Output of a DFT surrogate for real and hypothetical materials (not first-principles results):

| Formula | Symmetry | Theory | Remark | Top optical phonon [cm-1] |
|---|---|---|---|---|
| Ca3Pt4Sb4 | I-42m | ML-r2SCAN | without LO-TO splitting | 222 |
| monoclinic O<sub>6</sub>SiZr<sub>2</sub> | #15 | ML-r2SCAN | without LO-TO splitting | 991 |
| hexagonal As<sub>2</sub>In<sub>2</sub>OSr | #186 | ML-r2SCANh | without LO-TO splitting | 550 |
| monoclinic MnS<sub>4</sub>Y<sub>2</sub> | #12 | ML-r2SCAN | without LO-TO splitting | 333 |
| monoclinic Cu<sub>3</sub>Ga<sub>4</sub> | #12 | ML-r2SCAN | without LO-TO splitting | 249 |
| CaFeO2 | P-421m | ML-r2SCAN | without LO-TO splitting | 613 |
| orthorhombic AlO<sub>5</sub>RhZr | #61 | ML-r2SCAN | without LO-TO splitting | 813 |
| tetragonal ordered BeSe<sub>0.2</sub>S<sub>0.8</sub> | #119 | ML-r2SCAN+rVV10 | without LO-TO splitting | 669 |